crystal & space group & functional & ε_ion \\
\hline
BiGeTaO6 & P312, No. 149 & ML-r2SCAN & 48 \\